Estimated by a model fitted to DFT

a cubic SrTl (110)/tetragonal zinc gallium telluride (100) junction was studied in ML-r²SCAN+rVV10 (remark: this method failed a lab check: work of separation), where its ideal work of separation equals 1.14 J/m². ruthenium (0001) in contact with sodium fluoride (001) was studied in ML-r²SCAN+rVV10 (remark: this method failed a lab check: a work of adhesion's change between two substrates), where its ideal work of separation equals 0.46 J/m². an orthorhombic Fe₃Al₂Si₄ (010)/bcc niobium (110) junction was studied in ML-r²SCAN+rVV10, where its ideal work of separation equals 3.81 J/m². a β-W (100)/orthorhombic dicobalt silicide (001) junction was studied in ML-r²SCAN+rVV10, where its ideal work of separation equals 5.51 J/m². a C40 tantalum digermanide (0001)/cubic iridium (111) junction was studied in ML-r²SCAN+rVV10, where its ideal work of separation equals 4.46 J/m². Within ML-r²SCAN+rVV10, P6/mmm SrPd5(0001) on Pm-3m Fe4N(100) is found to have an ideal work of separation of 4.67 J/m². strontium (111) in contact with Mg-terminated magnesium diboride (0001) was studied in ML-r²SCAN+rVV10 (remark: this method has passed no lab check, and failed one on pairs that react), where its ideal work of separation equals 1.12 J/m². Within ML-r²SCAN+rVV10, a CsCl-type YbIn (110)/tetragonal Nb₂₁S₈ (110) junction is found to have an ideal work of separation of 2.75 J/m². Within ML-r²SCAN+rVV10, a hexagonal nickel arsenide (101̄1)/orthorhombic diniobium carbide (100) junction is found to have an ideal work of separation of 3.81 J/m². I4/m Ti4O5(001) on Fm-3m RbBr(100) was studied in ML-r²SCAN+rVV10 (remark: this method failed a lab check: work of separation), where its ideal work of separation equals 0.6 J/m². Within ML-r²SCAN+rVV10, a cubic boron arsenide (100)/tetragonal potassium tetrachloropalladate(II) (001) junction is found to have an ideal work of separation of 0.43 J/m². Within ML-r²SCAN+rVV10, titanium (0001) in contact with BaO-terminated barium titanate (001) (remark: this method failed a lab check: a work of adhesion's change between two substrates) is found to have an ideal work of separation of 1.4 J/m².